Estimates, from a fitted model

# ML-estimated elastic constant C33 [gigapascals]
F2: 11
Al0.38Sc0.62N: 360
tetragonal Sr1.94Ca0.06RuO4 (I4/mmm): 260
I41/a ErAgF4: 120
Co2O2.85Se0.15: 280
Yb0.02Er0.98: 80
Ge4Sc5Si4Ta2: 230
NaRhF4: 90
Zr0.98Ta0.02B1.97: 430
NbAgWO6: 170
P0.08V0.92: 280
zircon-type TiSiO4: 440
Na0.05Sr0.95O2: 120
Zn0.0232Hg0.0058Zr0.029Al0.942N: 340
Ti3N: 320
Rb2Ba3Ag6H6S10: 40
Ag2Ge(NH2)6: 54
Zr0.97Ce0.03O2: 260
LiCu3F7: 120
NdGa2BiO8: 220
Ga3Ge2Er3Ni: 160
ZnP1.9As0.1: 120
Mn3B: 290